Rh2Cr2La3SrO12 [Pmc2_1] by ML-r2SCAN => largest atomic moment 2.26 μB
SrAgH10C8N11 [I-4] by ML-r2SCAN+rVV10 => gap slope with pressure -82 meV/GPa